ML-r²SCAN predicts that Ca2Cu3ZnAl4 in P-4m2 has an ε″ (interband, 5 eV) of 5.7. ML-r²SCAN gives CdZnSi2P4 in I-4, no. 82 a band gap Eg neglecting spin-orbit coupling (r2SCAN) of 1.6 eV. ML-r²SCAN gives Co2NiSe4 in C2/m, no. 12 a second-order elastic constant C66 of 46 GPa. ML-r2SCAN+rVV10 predicts that Sr4NdSc7Se16 in P-1, no. 2 has an energy of cohesion of 5.2 eV atom⁻¹.